Surrogate-model predictions

{"formula": "cubic PbSe(110) on cubic Cs2GeF6(110)", "xc": "ML-predicted r²SCAN+rVV10", "W_sep [J/m^2]": 0.33}
{"formula": "cubic MgS(100) on cubic FeS2(100)", "xc": "ML-predicted r²SCAN+rVV10", "W_sep [J/m^2]": 1.08}
{"formula": "Na(110)/LiF(110) (rock salt structure) interface", "xc": "ML-predicted r²SCAN+rVV10", "remark": "this method failed a lab check: a work of adhesion's change between two substrates", "W_sep [J/m^2]": 0.37}
{"formula": "cubic V3Sn(100) on B2 YAg(100)", "xc": "ML-predicted r²SCAN+rVV10", "W_sep [J/m^2]": 3.08}
{"formula": "hexagonal AlN(11-20) on pyroxene-type BiGaO3(010)", "xc": "ML-predicted r²SCAN+rVV10", "W_sep [J/m^2]": 1.39}
{"formula": "rock-salt PaAs(100) on cubic RuAl(100)", "xc": "ML-predicted r²SCAN+rVV10", "W_sep [J/m^2]": 5.7}
{"formula": "cubic Ti2C(110) on cubic BeSe(110)", "xc": "ML-predicted r²SCAN+rVV10", "remark": "this method failed a lab check: work of separation", "W_sep [J/m^2]": 1.96}
{"formula": "orthorhombic Sr2Ge(100) on trigonal Li2ZrF6(10-11)", "xc": "ML-predicted r²SCAN+rVV10", "W_sep [J/m^2]": 0.43}
{"formula": "cubic MgAu(110) on fcc Ag(110)", "xc": "ML-predicted r²SCAN+rVV10", "W_sep [J/m^2]": 1.93}
{"formula": "cubic RuS2(100) on cubic CsPbCl3(100)", "xc": "ML-predicted r²SCAN+rVV10", "W_sep [J/m^2]": 0.67}
{"formula": "monoclinic TiO(001) on hexagonal Zr5Si3(10-11)", "xc": "ML-predicted r²SCAN+rVV10", "W_sep [J/m^2]": 3.14}
{"formula": "orthorhombic Sr3Sn2O7(100) on spinel ZnCr2O4(100)", "xc": "ML-predicted r²SCAN+rVV10", "W_sep [J/m^2]": 1.65}
{"formula": "Fd-3m HfW2(111) on Fm-3m AcH2(111)", "xc": "ML-predicted r²SCAN+rVV10", "W_sep [J/m^2]": 2.48}
{"formula": "hexagonal Hf(10-11) on hexagonal Co(0001)", "xc": "ML-predicted r²SCAN+rVV10", "W_sep [J/m^2]": 4.39}
{"formula": "tetragonal CuGaSe2(101) on monoclinic YTaO4(010)", "xc": "ML-predicted r²SCAN+rVV10", "W_sep [J/m^2]": 0.42}
{"formula": "cubic Mo3Si(100) on tetragonal Ca2ZnN2(001)", "xc": "ML-predicted r²SCAN+rVV10", "remark": "this method failed a lab check: work of separation", "W_sep [J/m^2]": 2.47}
{"formula": "I-42m Cu2CdSnS4(001) on P4/nmm SnO(001)", "xc": "ML-predicted r²SCAN+rVV10", "W_sep [J/m^2]": 0.57}
{"formula": "hexagonal Ho(10-10) on cubic SrTiO3(100)", "xc": "ML-predicted r²SCAN+rVV10", "remark": "this method failed a lab check: work of separation", "W_sep [J/m^2]": 2.7}
{"formula": "cubic PbTiO3(100) on cubic InAs(100)", "xc": "ML-predicted r²SCAN+rVV10", "W_sep [J/m^2]": 0.89}
{"formula": "Pnma Cr3C(010) on Fm-3m Rh(111)", "xc": "ML-predicted r²SCAN+rVV10", "W_sep [J/m^2]": 6.12}
{"formula": "Fm-3m Al(100) on P212121 GeF2(101)", "xc": "ML-predicted r²SCAN+rVV10", "remark": "this method failed a lab check: work of separation", "W_sep [J/m^2]": 0.66}
{"formula": "β-TeO3(11-20) on tetragonal SrS2(112)", "xc": "ML-predicted r²SCAN+rVV10", "W_sep [J/m^2]": 1.96}
{"formula": "orthorhombic MgB7(010) on orthorhombic LaScO3(001)", "xc": "ML-predicted r²SCAN+rVV10", "W_sep [J/m^2]": 2.18}
{"formula": "aragonite-type NdBO3(101) on HfO2(001) (Pbca)", "xc": "ML-predicted r²SCAN+rVV10", "W_sep [J/m^2]": 1.73}